Please note that all values here are machine-learned estimates of the indicated method's results, not actual calculations or measurements. Some random noise has been added.

As for the C$_\text{i}$–Mn$_\text{i}$ center in molybdenite (MoS$_{2}$) (P6$_{3}$/mmc), the E$_{bind}$ for neutral defects (positive if bound) with ML-predicted HSE06 comes out at about 0.6 eV.
With ML-predicted HSE06, the complex binding energy for neutral defects (energy cost of separating the pair) for Si on O's site next to interstitial W in β-Ga2O3 (C2/m) is 2.5 eV.
The predicted binding energy (positive if they attract) (between neutral defects) for a nearest-neighbor O(N)–Cuᵢ pair in c-BN, using ML-predicted HSE06, is 2.0 eV.
If ML-predicted HSE06 is used for the complex formed by yttrium on the gallium site and fluorine on the arsenic site (Y_{Ga}–F_{As}) in zinc-blende GaAs, the resulting E_b for neutral defects (positive means attraction) is 1.7 eV.
Entry for a C vacancy neighboring Cd substituting for Si (VC–CdSi) in zinc-blende SiC: ML-predicted HSE06 binding energy of the complex for neutral pair from neutral constituents (energy released on pairing) = 4.5 eV.
Density functional theory with ML-predicted HSE06 puts the binding energy Eb for neutral pair from neutral constituents (energy cost of separating the pair) for Sb on Ti's site next to interstitial Zn in tetragonal SrTiO3 (I4/mcm) at about 0.1 eV.
In the case of Br on C's site next to interstitial Ti in 3C-SiC (F-43m), the complex binding energy for neutral defects (positive if bound) from ML-predicted HSE06 is -0.2 eV.
[ML-predicted HSE06] The binding energy (positive if they attract) (between neutral defects) for the complex formed by a missing indium atom and gallium-site vanadium in CuAu-I ordered InGaAs2 (P-4m2, ordered alloy) is 1.1 eV.
Based on ML-predicted HSE06, the pairing energy (energy cost of separating the pair) for neutral defects for the (Co_i–Fe_i) defect complex in zinc-blende SiC is estimated at 2.2 eV.
In the ML-predicted HSE06 description of Se on O's site next to interstitial H in MgO (Fm-3m), the E_bind (neutral defects, > 0 is attractive) is 0.6 eV.
System: Y substituting for Cd complexed with a Cd vacancy (YCd–VCd) in cubic CdTe; functional: ML-predicted HSE06; binding energy Eb for neutral pair from neutral constituents (isolated defects minus complex): 1.6 eV.
The ML-predicted HSE06 functional places the binding energy for neutral defects (> 0 is attractive) for N on O's site next to interstitial Hf in alpha-SnO (P4/nmm) at 1.2 eV.
In ML-predicted HSE06, the binding energy for neutral defects (positive means attraction) associated with Zr on Zn's site next to interstitial Ag in ZnTe (F-43m) is 0.8 eV.
Our ML-predicted HSE06 estimate of the pair binding energy (neutral defects, energy cost of separating the pair) for a vacancy of Zn next to interstitial Sc in zinc-blende ZnS (F-43m) is 7.4 eV.
